Estimated by a model fitted to DFT

estimated HSE06 run on InP, complex formed by a gallium-for-phosphorus substitution and a silicon-for-indium substitution finished: binding energy (positive if they attract) (between neutral defects) = 1.35 eV
surrogate HSE06 run on polar orthorhombic HfO2 [Pca21], complex formed by a boron-for-hafnium substitution and a zirconium-for-hafnium substitution finished: binding energy (positive if they attract) (B_Hf(+1) + Zr_Hf(0) → B_Hf–Zr_Hf(+1)) = 0.09 eV
estimated HSE06 run on GaN, complex formed by a carbon-for-gallium substitution and an interstitial fluorine atom finished: binding energy (positive if they attract) (C_Ga(+1) + F_i(-1) → C_Ga–F_i(0)) = 1.48 eV
ML-HSE06 run on α-quartz GeO2 [P3121], In on Ge's site next to Si on Ge's site finished: binding energy (positive if they attract) (Fermi level at the host's own trapped hole's level) = 0.33 eV
surrogate HSE06 run on ordered Hf0.5Zr0.5O2 [Pc], complex formed by an indium-for-zirconium substitution and a zirconium-on-hafnium antisite, alloy with ordered site occupancy finished: binding energy (positive if they attract) (In_Zr(-1) + Zr_Hf(-1) → In_Zr–Zr_Hf(-2)) = -0.05 eV
estimated HSE06 run on corundum (Al2O3), complex formed by a beryllium-for-aluminum substitution and an interstitial manganese atom finished: binding energy (positive if they attract) (Fermi level at the conduction band's bottom) = 0.13 eV
ML-predicted HSE06 run on 4H-SiC, complex formed by a titanium-for-silicon substitution and an yttrium-for-carbon substitution finished: binding energy (positive if they attract) (Ti_Si(0) + Y_C(0) → Ti_Si–Y_C(0)) = 1.03 eV
surrogate HSE06 run on Si, complex formed by an interstitial chlorine atom and an interstitial manganese atom finished: binding energy (positive if they attract) (Cl_i(+1) + Mn_i(+1) → Cl_i–Mn_i(+2)) = 0.53 eV
surrogate HSE06 run on bixbyite In2O3, complex formed by a selenium-for-oxygen substitution and the oxygen self-interstitial finished: binding energy (positive if they attract) (Se_O(+2) + O_i(0) → Se_O–O_i(+2)) = 1.59 eV
surrogate HSE06 run on ZnO, complex formed by a barium-for-zinc substitution and an iron-for-zinc substitution finished: binding energy (positive if they attract) (Fermi level at the valence band's top) = 0.18 eV
surrogate HSE06 run on Ge, complex formed by a substitutional copper atom and an interstitial hydrogen atom finished: binding energy (positive if they attract) (Fermi level at the valence band's top) = 1.06 eV
ML-HSE06 run on monoclinic ZrO2 [P21/c], complex formed by a scandium-for-zirconium substitution and an interstitial nitrogen atom finished: binding energy (positive if they attract) (Sc_Zr(-1) + N_i(-1) → Sc_Zr–N_i(-2)) = -0.05 eV
ML-HSE06 run on zinc-blende SiGe [F-43m], Ag on Ge's site next to a vacancy of Si, an ordered alloy finished: binding energy (positive if they attract) (Ag_Ge(-1) + v_Si(-1) → Ag_Ge–v_Si(-2)) = 1.65 eV
estimated HSE06 run on hexagonal La2O3 [P-3m1], C on La's site next to interstitial N finished: binding energy (positive if they attract) (C_La(+1) + N_i(+1) → C_La–N_i(+2)) = 1.23 eV
surrogate HSE06 run on MgO, complex formed by a carbon-for-oxygen substitution and a gallium-for-magnesium substitution finished: binding energy (positive if they attract) (C_O(-1) + Ga_Mg(+1) → C_O–Ga_Mg(0)) = 1.58 eV
estimated HSE06 run on wurtzite AlN [P63mc], Mn on Al's site next to Zr on Al's site finished: binding energy (positive if they attract) (between neutral defects) = 3.06 eV